Surrogate-model predictions for possibly hypothetical materials (not simulated directly):

## Pb2ZrNbO6 (Fm-3m, cubic)
ML-r2SCAN results
elastic anisotropy index Aᵁ: 0.81

## Y4TiSr3 (P4/mmm, tetragonal)
ML-r2SCAN results
elastic anisotropy index Aᵁ: 1.19

## YNi4Co (F-43m, cubic)
ML-r2SCAN results
elastic anisotropy index Aᵁ: 0.084

## Sc2CaN (R-3m)
ML-r2SCAN results
elastic anisotropy index Aᵁ: 6.9